Within ML-r2SCAN meta-GGA, Y2CuPt2 [C2/c] is found to have a plasma energy ħω_p of 2.9 eV. a-Zr–Y–Hf–O (16.8 at.% Zr, 13.9 at.% Y, 5 at.% Hf and 64.3 at.% O) was studied in ML-r2SCAN with HSE06's shift (remark: a learned potential made the glass; this method failed a lab check), where its predicted band gap energy by the Tauc method equals 5.2 eV.